ML estimates for known or invented materials

We ran ML-r2SCAN shifted to the HSE06 gap on AgCoO₂ (silver cobaltite) in R3̄m, #166 and found that its refractive index at long wavelengths is 2.7.
When BiFrO₈Te₂ in R3̄, #148 is calculated with ML-r2SCAN shifted to the HSE06 gap, the refractive index at long wavelengths is 1.9.